compound, symmetry, theory, reflectance (650 nm) [%]
rhombohedral Y₂Ag₃Zr, R-3m, ML-r²SCAN, 57.4